A fitted model's guesses for materials that may not exist (not simulated directly).

Task: estimate the ML-r2SCAN+U result for ZnNiTe3O8 (C2, No. 5).
Answer: hole density-of-states effective mass 6.4 m0

Q: What does ML-r2SCAN+U give for Mg(VO)4(SO4)4 (P1, No. 1)?
A: The hole density-of-states effective mass is 5.5 m0.

Q: What does ML-r2SCAN+rVV10 give for Na4Ba2SrP4 (Immm)?
A: The hole density-of-states effective mass is 1.31 m0.

Task: estimate the ML-DFT-r2SCAN result for Ca4La2Sc2OF18 (P-1, No. 2).
Answer: hole density-of-states effective mass 14.4 m0

Q: What does ML-r2SCAN+rVV10 give for K3EuTlI6 (Cm, No. 8)?
A: The hole density-of-states effective mass is 22.2 m0.

Task: estimate the ML-r2SCAN+rVV10 result for Ba2H2Te (I4/mmm, No. 139).
Answer: hole density-of-states effective mass 1.14 m0

Task: estimate the ML-DFT-r2SCAN result for CsDyP4O12 (P21/c).
Answer: hole density-of-states effective mass 14.0 m0

Task: estimate the ML-DFT-r2SCAN result for LaSc3Te3S3 (P21/c).
Answer: hole density-of-states effective mass 0.47 m0

Q: What does ML-r2SCAN+U give for Ag4ZrPtO6 (P-1, No. 2)?
A: The hole density-of-states effective mass is 3.87 m0.

Task: estimate the ML-r2SCAN+U result for LiCeMo2O8 (I-4, No. 82).
Answer: hole density-of-states effective mass 17.7 m0

Task: estimate the ML-r2SCAN+rVV10 result for Cs3Au3Bi2 (R-3m).
Answer: hole density-of-states effective mass 1.90 m0

Q: What does ML-r2SCAN+rVV10 give for Al4Sb3P (Cm, No. 8)?
A: The hole density-of-states effective mass is 0.83 m0.